| crystal | method | remark | result |
|---|---|---|---|
| In₀.₁₂₅Al₀.₃₇₅Ga₀.₅N/Al₀.₈₁₂₅In₀.₁₈₇₅N heterojunction on a (101̄0) GaN substrate | ML-HSE06 + SOC | this method failed a lab check | VBO (In₀.₁₂₅Al₀.₃₇₅Ga₀.₅N − In₀.₁₈₇₅Al₀.₈₁₂₅N) 0.2 eV |
| Ga₀.₁₂₅Al₀.₈₇₅P/Ga₀.₉₃₇₅Al₀.₀₆₂₅As heterojunction on a (001) Al₀.₅Ga₀.₅As substrate | ML-HSE06 + SOC | this method failed a lab check | VBO (Al₀.₈₇₅Ga₀.₁₂₅P − Al₀.₀₆₂₅Ga₀.₉₃₇₅As) -0.8 eV |